# Properties predicted by machine learning for possibly hypothetical materials (not calculations)

| Formula | Space group | Case | Method | Surface energy [J/m²] |
|---|---|---|---|---|
| Ag2CuAsS4 | I-42m | (110) surface | ML-r²SCAN | 0.32 |